Estimates, from a fitted model

Columns: ML-estimated low-frequency dielectric constant; ML-estimated formation enthalpy [eV/atom]; ML-estimated volume per atom [Å³]
Pb$_{0.9}$Cd$_{0.1}$F$_{2}$ = 30.1, -2.3, 16.61
BaGd$_{2}$MnO$_{6}$ = 21.6, -3.2, 13.57
K$_{0.2}$Cs$_{0.8}$ReO$_{4}$ = 5.4, -1.9, 20.0
Li3.12P0.8As0.2O4 = 6.1, -2.6, 9.86
Dy$_{4}$Hf$_{3}$O$_{12}$ = 20.4, -3.9, 12.99
Rb$_{2}$Sb$_{5}$IO$_{10}$ = 12.1, -1.6, 19.32
K$_{3}$Ni$_{2}$Cl$_{7}$ = 5.9, -1.6, 24.8
NNaSTi = 27.5, -1.4, 15.57
Gd$_{2}$MnZnO$_{6}$ = 20.5, -2.9, 11.34
Li$_{2}$CuSnO$_{4}$ [Fm$\bar{3}$m] = 11.9, -1.8, 9.93
KMgNbO$_{4}$ = 8.9, -2.8, 15.32
AlWN$_{3}$ = 13.5, -0.71, 12.50
TbGaO3 [Pnma] = 17.6, -3.1, 11.17
Sr$_{4}$PrTm$_{3}$O$_{10}$ [Cm] = 18.5, -3.5, 15.70
Ba$_{0.92}$Ca$_{0.08}$ZrO$_{3}$ = 53, -3.7, 14.66
NdTiSbO$_{6}$ = 20.5, -2.9, 13.07